Calculated results with some random noise added

{"compound": "diamond cubic Si", "space_group": "Fd-3m", "system": "indium–oxygen defect pair (In(Si)–Oᵢ)", "method": "approximate HSE06", "transition level above valence band (0/-1) [eV]": 0.28}
{"compound": "In₂O₃", "space_group": "Ia-3", "system": "diffusion of interstitial nitrogen, bixbyite, q=+3", "method": "approximate r²SCAN", "migration barrier (in all three dimensions) [eV]": 1.12}